Approximate values from a learned model for possibly hypothetical materials (not first-principles results).

an ML model of a learned potential run on glassy TeMgON (29.6 at.% Te, 10.4 at.% Mg, 40.8 at.% O and 19.2 at.% N) finished: mass per unit volume = 4.5 g/cc
an ML model of a learned potential run on glassy Te-Sb-S-Ge (28 at.% Sb, 21 at.% S and 12 at.% Ge, balance Te) finished: mass per unit volume = 5.2 g/cc
an ML model of a learned potential run on amorphous Fe58Si25Al17 oxide finished: mass per unit volume = 3.4 g/cc
an ML model of a learned potential run on glassy tantalum lanthanum silicon oxide (La/(Ta+La+Si) = 0.28, Si/(Ta+La+Si) = 0.17) finished: mass per unit volume = 6.1 g/cc
an ML model of a learned potential run on glassy S-Te-Si (13 at.% Te and 10 at.% Si, balance S) finished: mass per unit volume = 2.5 g/cc
an ML model of a learned potential run on glassy Se-Ge-Ga-Si (13 at.% Ge, 9 at.% Ga and 3 at.% Si, balance Se) finished: mass per unit volume = 4.0 g/cc
an ML model of a learned potential run on glassy silicon scandium strontium oxide (Sc/(Si+Sc+Sr) = 0.36, Sr/(Si+Sc+Sr) = 0.22) finished: mass per unit volume = 3.4 g/cc
an ML model of a learned potential run on glassy silicon tantalum scandium oxide (Ta/(Si+Ta+Sc) = 0.46, Sc/(Si+Ta+Sc) = 0.05) finished: mass per unit volume = 4.5 g/cc
an ML model of a learned potential run on glassy S-As-Se-Si (30 at.% As, 15 at.% Se and 6 at.% Si, balance S) finished: mass per unit volume = 3.0 g/cc
an ML model of a learned potential run on amorphous Si55Ta35La10 oxide finished: mass per unit volume = 4.4 g/cc
an ML model of a learned potential run on amorphous As60Mg25Y9Sc6 oxide finished: mass per unit volume = 3.8 g/cc
an ML model of a learned potential run on glassy Te-Sb-As (29 at.% Sb and 14 at.% As, balance Te) finished: mass per unit volume = 5.9 g/cc
an ML model of a learned potential run on amorphous Si90Sr10 oxynitride with 12% N finished: mass per unit volume = 2.6 g/cc
an ML model of a learned potential run on glassy Se-Ge-Sb-Ga (18 at.% Ge, 15 at.% Sb and 12 at.% Ga, balance Se) finished: mass per unit volume = 4.9 g/cc
an ML model of a learned potential run on glassy silicon lanthanum oxide (La/(Si+La) = 0.25) finished: mass per unit volume = 3.3 g/cc
an ML model of a learned potential run on amorphous Mo51Al44Mg5 oxide finished: mass per unit volume = 3.8 g/cc